# Values estimated by a neural network for possibly hypothetical materials

1. crystalline Tc3Ta–a-HfO2 interface, interfacial oxygen 7 nm⁻²: ML-r²SCAN (remark: a learned potential made the glass; this method failed a lab check) effective metal work function 4.6 eV
2. Hf3Au–a-Al2O3 interface, interfacial oxygen 7 nm⁻²: ML-r²SCAN (remark: a learned potential made the glass; this method failed a lab check) effective metal work function 3.6 eV
3. MoNb–a-SiO2 interface: ML-r²SCAN (remark: a learned potential made the glass; this method failed a lab check) effective metal work function 3.9 eV
4. Nb3In–a-Al2O3 interface, interfacial oxygen 2 nm⁻²: ML-r²SCAN (remark: a learned potential made the glass; this method failed a lab check) effective metal work function 4.2 eV
5. Mg3V–a-HfO2 interface: ML-r²SCAN (remark: a learned potential made the glass; this method failed a lab check) effective metal work function 3.3 eV
6. largely disordered Tl3Zr–a-HfO2 interface: ML-r²SCAN (remark: a learned potential made the glass; this method failed a lab check) effective metal work function 3.6 eV
7. crystalline V3AlN4–a-ZrO2 interface: ML-r²SCAN (remark: a learned potential made the glass; this method failed a lab check) effective metal work function 3.7 eV
8. Ca3V–a-HfSiO4 interface, interfacial oxygen 2 nm⁻²: ML-r²SCAN (remark: a learned potential made the glass; this method failed a lab check) effective metal work function 3.7 eV
9. BiRu on amorphous ZrO2: ML-r²SCAN (remark: a learned potential made the glass; this method failed a lab check) effective metal work function 4.3 eV
10. crystalline Zr–a-HfSiO4 interface: ML-r²SCAN (remark: a learned potential made the glass; this method failed a lab check) effective metal work function 3.9 eV
11. Y3Ti–a-Al2O3 interface: ML-r²SCAN (remark: a learned potential made the glass; this method failed a lab check) effective metal work function 3.4 eV
12. IrW–a-SiO2 interface: ML-r²SCAN (remark: a learned potential made the glass; this method failed a lab check) effective metal work function 4.5 eV
13. largely disordered WY–a-ZrO2 interface, interfacial oxygen 2 nm⁻²: ML-r²SCAN (remark: a learned potential made the glass; this method failed a lab check) effective metal work function 3.5 eV
14. Re3Be–a-Al2O3 interface: ML-r²SCAN (remark: a learned potential made the glass; this method failed a lab check) effective metal work function 4.1 eV
15. crystalline Nb3Ta–a-ZrO2 interface, interfacial oxygen 4.5 nm⁻²: ML-r²SCAN (remark: a learned potential made the glass; this method failed a lab check) effective metal work function 3.8 eV
16. crystalline HfZrN2–a-SiO2 interface: ML-r²SCAN (remark: a learned potential made the glass; this method failed a lab check) effective metal work function 4.5 eV
17. HfBi on amorphous HfSiO4: ML-r²SCAN (remark: a learned potential made the glass; this method failed a lab check) effective metal work function 4.2 eV
18. largely disordered Tl on amorphous Al2O3: ML-r²SCAN (remark: a learned potential made the glass; this method failed a lab check) effective metal work function 3.8 eV
19. crystalline ZrC on amorphous HfSiO4: ML-r²SCAN (remark: a learned potential made the glass; this method failed a lab check) effective metal work function 4.6 eV
20. Nb3Ru–a-SiO2 interface: ML-r²SCAN (remark: a learned potential made the glass; this method failed a lab check) effective metal work function 4.0 eV
21. largely disordered AgRe–a-Al2O3 interface: ML-r²SCAN (remark: a learned potential made the glass; this method failed a lab check) effective metal work function 4.1 eV
22. Ti3Nb–a-ZrO2 interface: ML-r²SCAN (remark: a learned potential made the glass; this method failed a lab check) effective metal work function 3.8 eV
23. Ru3Pt–a-HfSiO4 interface: ML-r²SCAN (remark: a learned potential made the glass; this method failed a lab check) effective metal work function 4.9 eV
24. IrMo on amorphous Al2O3 with 2 O/nm² between them: ML-r²SCAN (remark: a learned potential made the glass; this method failed a lab check) effective metal work function 4.7 eV
25. PtSr–a-HfO2 interface: ML-r²SCAN (remark: a learned potential made the glass; this method failed a lab check) effective metal work function 3.4 eV
26. BaNb on amorphous ZrO2 with 7 O/nm² between them: ML-r²SCAN (remark: a learned potential made the glass; this method failed a lab check) effective metal work function 3.5 eV
27. Sn3W on amorphous SiO2: ML-r²SCAN (remark: a learned potential made the glass; this method failed a lab check) effective metal work function 4.2 eV
28. CoTc–a-HfO2 interface: ML-r²SCAN (remark: a learned potential made the glass; this method failed a lab check) effective metal work function 4.2 eV
29. largely disordered LaRu on amorphous HfO2: ML-r²SCAN (remark: a learned potential made the glass; this method failed a lab check) effective metal work function 3.4 eV
30. Pd3Zr–a-SiO2 interface: ML-r²SCAN (remark: a learned potential made the glass; this method failed a lab check) effective metal work function 4.2 eV
31. Tc3Sn–a-ZrO2 interface: ML-r²SCAN (remark: a learned potential made the glass; this method failed a lab check) effective metal work function 4.3 eV
32. crystalline Sc–a-ZrO2 interface: ML-r²SCAN (remark: a learned potential made the glass; this method failed a lab check) effective metal work function 3.5 eV